Estimated by a model fitted to DFT

At the ML-predicted HSE06 level, the V_Hf–Cu_Zr complex in HZO (Pc, monoclinic) (an ordered alloy) shows a binding energy (positive if they attract) (Cu_Zr(-3) + v_Hf(-4) → Cu_Zr–v_Hf(-7)) of -1.11 eV.
According to surrogate HSE06, the Te_O–Sc_In complex in cubic indium sesquioxide has a binding energy (positive if they attract) (Sc_In(0) + Te_O(+6) → Sc_In–Te_O(+6)) of 0.61 eV.
According to ML-predicted HSE06, the Sc_Be–F_O complex in wurtzite beryllia (P63mc, hexagonal) has a binding energy (positive if they attract) (between neutral defects) of 3.83 eV.
At the estimated HSE06 level, the Co_i–Al_In complex in IGZO (P2/m, monoclinic) (an ordered alloy) shows a binding energy (positive if they attract) (between neutral defects) of 0.23 eV.
At the surrogate HSE06 level, the Sc_Si–Mg_Si complex in low quartz (silicon dioxide) shows a binding energy (positive if they attract) (Mg_Si(0) + Sc_Si(-1) → Mg_Si–Sc_Si(-1)) of 1.7 eV.
At the estimated HSE06 level, the Be_i–N_Ge complex in germanium-I shows a binding energy (positive if they attract) (Fermi level at the conduction band's bottom) of 1.87 eV.
According to ML-estimated HSE06, C on Si's site next to Pd on Ge's site in zinc-blende SiGe (F-43m) (an ordered alloy) has a binding energy (positive if they attract) (between neutral defects) of 0.46 eV.
At the ML-HSE06 level, the Cr_i–Zn_La complex in A-lanthanum(III) oxide shows a binding energy (positive if they attract) (Fermi level at mid-gap) of 1.37 eV.
At the estimated HSE06 level, the Ni_i–F_N complex in wurtzite gallium(III) nitride (P63mc, hexagonal) shows a binding energy (positive if they attract) (F_N(+2) + Ni_i(0) → F_N–Ni_i(+2)) of 0.32 eV.
At the ML-predicted HSE06 level, the La_Hf–K_Hf complex in m-hafnium dioxide shows a binding energy (positive if they attract) (Fermi level at the host's own trapped hole's level) of 0.16 eV.
According to ML-predicted HSE06, the Ga_P–Ca_In complex in zinc-blende indium(III) phosphide has a binding energy (positive if they attract) (Ca_In(-1) + Ga_P(+1) → Ca_In–Ga_P(0)) of 0.66 eV.
At the ML-estimated HSE06 level, the Mo_Ti–La_Ti complex in rutile (titania) shows a binding energy (positive if they attract) (between neutral defects) of 2.51 eV.
According to ML-predicted HSE06, Be on Al's site next to interstitial Cu in alpha-Al2O3 (R-3c) has a binding energy (positive if they attract) (Be_Al(-1) + Cu_i(-1) → Be_Al–Cu_i(-2)) of 0.29 eV.
At the estimated HSE06 level, the Zr_W–F_S complex in 2H-tungsten disulphide (P63/mmc, hexagonal) shows a binding energy (positive if they attract) (F_S(+1) + Zr_W(-1) → F_S–Zr_W(0)) of 1.51 eV.
At the ML-predicted HSE06 level, the Nb_B–Be_B complex in hexagonal boron nitride shows a binding energy (positive if they attract) (Be_B(-1) + Nb_B(+2) → Be_B–Nb_B(+1)) of 2.2 eV.
At the surrogate HSE06 level, the Cu_i–Te_O complex in quartz-type germanium oxide shows a binding energy (positive if they attract) (Te_O(+1) + Cu_i(+2) → Te_O–Cu_i(+3)) of -0.27 eV.
At the ML-estimated HSE06 level, the Zn_C–N_C complex in cubic diamond (carbon) shows a binding energy (positive if they attract) (Fermi level at the valence band's top) of 1.9 eV.
At the surrogate HSE06 level, the O_i–Ag_Cu complex in dicopper oxide (Pn-3m, cubic) shows a binding energy (positive if they attract) (between neutral defects) of 0.17 eV.
At the ML-HSE06 level, the Sr_Si–S_C complex in 4H-silicon carbide shows a binding energy (positive if they attract) (between neutral defects) of 5.08 eV.
At the surrogate HSE06 level, the Ge_Ga–F_As complex in zinc-blende gallium(III) arsenide (F-43m, cubic) shows a binding energy (positive if they attract) (F_As(0) + Ge_Ga(+1) → F_As–Ge_Ga(+1)) of 0.67 eV.
According to estimated HSE06, the Cu_i–Au_Si complex in c-silicon has a binding energy (positive if they attract) (Au_Si(0) + Cu_i(+1) → Au_Si–Cu_i(+1)) of 0.5 eV.
At the ML-estimated HSE06 level, the Zr_Ga–Y_Ga complex in β-gallia (C2/m, monoclinic) shows a binding energy (positive if they attract) (Y_Ga(0) + Zr_Ga(+1) → Y_Ga–Zr_Ga(+1)) of 0.07 eV.
According to estimated HSE06, Al on N's site next to C on N's site in wurtzite AlN (P63mc) has a binding energy (positive if they attract) (Fermi level at the conduction band's bottom) of -0.53 eV.
According to ML-HSE06, the Y_Zr–Cu_Si complex in zircon-type ZrSiO4 has a binding energy (positive if they attract) (Cu_Si(0) + Y_Zr(-1) → Cu_Si–Y_Zr(-1)) of 0.24 eV.